Machine-learning estimates, not calculations

{"formula": "Cu (100) (Fm-3m)/RbNdS2 (10-11) (R-3m) stack", "xc": "ML-predicted r²SCAN+rVV10", "remark": "this method failed a lab check: work of separation", "W_sep [J m-2]": 0.7}
{"formula": "PdCu3 (100) (Pm-3m)/Sr2B2O5 (001) (P2_1/c) stack", "xc": "ML-predicted r²SCAN+rVV10", "remark": "this method failed a lab check: work of separation", "W_sep [J m-2]": 0.9}
{"formula": "NiSb2 (010) (Pnnm)/InSe (0001) (P6_3/mmc) stack", "xc": "ML-predicted r²SCAN+rVV10", "remark": "this method failed a lab check: work of separation", "W_sep [J m-2]": 0.3}
{"formula": "LaPb3 (110) (Pm-3m)/NbN (10-10) (P-6m2) stack", "xc": "ML-predicted r²SCAN+rVV10", "W_sep [J m-2]": 1.5}
{"formula": "Bi2Te3 (0001) (R-3m)/BeO (10-10) (P6_3mc) stack", "xc": "ML-predicted r²SCAN+rVV10", "W_sep [J m-2]": 0.3}
{"formula": "TiH2 (112) (I4/mmm)/NdOCl (001) (P4/nmm) stack", "xc": "ML-predicted r²SCAN+rVV10", "remark": "this method failed a lab check: work of separation", "W_sep [J m-2]": 0.5}
{"formula": "Mg (0001) (P6_3/mmc)/Bi2Ir2O7 (111) (Fd-3m) stack", "xc": "ML-predicted r²SCAN+rVV10", "W_sep [J m-2]": 3.2}
{"formula": "NiSi (111) (Pnma)/Th (111) (Fm-3m) stack", "xc": "ML-predicted r²SCAN+rVV10", "W_sep [J m-2]": 3.6}
{"formula": "Ti (0001)–WSi2 (001) (molybdenum disilicide structure) interface", "xc": "ML-predicted r²SCAN+rVV10", "remark": "this method has passed no lab check, and failed one on pairs that react", "W_sep [J m-2]": 4.6}
{"formula": "AuSn (0001) (P6_3/mmc)/Tc (0001) (P6_3/mmc) stack", "xc": "ML-predicted r²SCAN+rVV10", "W_sep [J m-2]": 3}
{"formula": "YB2 (10-11) (P6/mmm)/NbAu2 (10-11) (P6/mmm) stack", "xc": "ML-predicted r²SCAN+rVV10", "W_sep [J m-2]": 2.7}
{"formula": "MgGeAs2 (110) (I-42d)/Mg2Sn (111) (Fm-3m) stack", "xc": "ML-predicted r²SCAN+rVV10", "W_sep [J m-2]": 0.8}
{"formula": "Mg (0001) (P6_3/mmc)/YZn (110) (Pm-3m) stack", "xc": "ML-predicted r²SCAN+rVV10", "W_sep [J m-2]": 1.7}
{"formula": "HfO2 (001) (P4_2/nmc)/Sr3GeO (010) (Pnma) stack", "xc": "ML-predicted r²SCAN+rVV10", "W_sep [J m-2]": 1.5}
{"formula": "Hf (0001) (P6_3/mmc)/Mg2PN3 (100) (Cmc2_1) stack", "xc": "ML-predicted r²SCAN+rVV10", "remark": "this method failed a lab check: work of separation", "W_sep [J m-2]": 2}
{"formula": "R-3m RbErO2(0001) on Fdd2 Ba3P4(010)", "xc": "ML-predicted r²SCAN+rVV10", "W_sep [J m-2]": 0.3}
{"formula": "Im-3m Ta(100) on I4/mcm Co2B(101)", "xc": "ML-predicted r²SCAN+rVV10", "W_sep [J m-2]": 5.2}
{"formula": "BaZnO2 (01-12) (P3_121)/GeTe (100) (Fm-3m) stack", "xc": "ML-predicted r²SCAN+rVV10", "W_sep [J m-2]": 1.2}
{"formula": "Mg (10-10) (P6_3/mmc)/CuAu3 (110) (Pm-3m) stack", "xc": "ML-predicted r²SCAN+rVV10", "W_sep [J m-2]": 2.8}
{"formula": "TiSe (10-10) (P6_3/mmc)/LaSb (100) (Fm-3m) stack", "xc": "ML-predicted r²SCAN+rVV10", "W_sep [J m-2]": 0.8}
{"formula": "Be (0001) (P6_3/mmc)/Y2BiO2 (101) (I4/mmm) stack", "xc": "ML-predicted r²SCAN+rVV10", "W_sep [J m-2]": 1.5}
{"formula": "ScB12 (110) (Fm-3m)/Lu2O3 (110) (Ia-3) stack", "xc": "ML-predicted r²SCAN+rVV10", "remark": "this method failed a lab check: work of separation", "W_sep [J m-2]": 2.8}
{"formula": "R-3m Sb(0001) on P42/mnm MnO2(100)", "xc": "ML-predicted r²SCAN+rVV10", "remark": "this method failed a lab check: work of separation", "W_sep [J m-2]": 0.9}
{"formula": "VFeSb (110) (F-43m)/BiTaO4 (010) (Pnna) stack", "xc": "ML-predicted r²SCAN+rVV10", "W_sep [J m-2]": 0.6}
{"formula": "YGe (010) (Cmcm)/Er (0001) (P6_3/mmc) stack", "xc": "ML-predicted r²SCAN+rVV10", "W_sep [J m-2]": 2.5}
{"formula": "Ag3Sn (001) (Pmmn)/CaSc2O4 (001) (Pnma) stack", "xc": "ML-predicted r²SCAN+rVV10", "remark": "this method failed a lab check: work of separation", "W_sep [J m-2]": 1}
{"formula": "Cu3Au (100) (Pm-3m)/VH2 (111) (Fm-3m) stack", "xc": "ML-predicted r²SCAN+rVV10", "W_sep [J m-2]": 2.6}
{"formula": "Zr2Ni (110) (I4/mcm)/BiTi8O7 (010) (Cmmm) stack", "xc": "ML-predicted r²SCAN+rVV10", "W_sep [J m-2]": 2.7}
{"formula": "Pm-3m TiRu(100) on Fm-3m YH2(111)", "xc": "ML-predicted r²SCAN+rVV10", "W_sep [J m-2]": 3.1}
{"formula": "Ag (100) (Fm-3m)/Ni3P (110) (I-4) stack", "xc": "ML-predicted r²SCAN+rVV10", "W_sep [J m-2]": 2.1}
{"formula": "Nb5B6 (010) (Cmmm)/Na2PtO2 (010) (Immm) stack", "xc": "ML-predicted r²SCAN+rVV10", "remark": "this method failed a lab check: work of separation", "W_sep [J m-2]": 2.7}
{"formula": "SmRh (110) (Pm-3m)/InGaAs2 (112) (P-4m2) [zincblende (110)] stack", "xc": "ML-predicted r²SCAN+rVV10", "remark": "this method failed a lab check: work of separation", "W_sep [J m-2]": 2}